crystal	theory	remark	WF_eff [eV]
SiTl–a-Al2O3 interface	ML-DFT (r2SCAN)	a learned potential made the glass; this method failed a lab check	3.9
crystalline Cd3W–a-Al2O3 interface	ML-DFT (r2SCAN)	a learned potential made the glass; this method failed a lab check	4.1
crystalline NbTcN2 on amorphous HfSiO4 with 2 O/nm² between them	ML-DFT (r2SCAN)	a learned potential made the glass; this method failed a lab check	4.8
AlSc on amorphous HfO2	ML-DFT (r2SCAN)	a learned potential made the glass; this method failed a lab check	3.4
ScW on amorphous Al2O3	ML-DFT (r2SCAN)	a learned potential made the glass; this method failed a lab check	3.4
W3In on amorphous ZrO2	ML-DFT (r2SCAN)	a learned potential made the glass; this method failed a lab check	4.1
Be3Rh on amorphous ZrO2	ML-DFT (r2SCAN)	a learned potential made the glass; this method failed a lab check	3.7
Pd3Pt–a-SiO2 interface	ML-DFT (r2SCAN)	a learned potential made the glass; this method failed a lab check	4.8
W3Sr on amorphous Al2O3	ML-DFT (r2SCAN)	a learned potential made the glass; this method failed a lab check	3.3
Ti3Ag–a-Al2O3 interface	ML-DFT (r2SCAN)	a learned potential made the glass; this method failed a lab check	3.8
PbSi3–a-ZrO2 interface	ML-DFT (r2SCAN)	a learned potential made the glass; this method failed a lab check	4.1
HfSi3–a-Al2O3 interface	ML-DFT (r2SCAN)	a learned potential made the glass; this method failed a lab check	4.1